formula & space group & method & net magnetization [μB per atom] \\
\hline
La3SBr3 & I4_132, cubic & ML-r²SCAN+rVV10 & 0.001 \\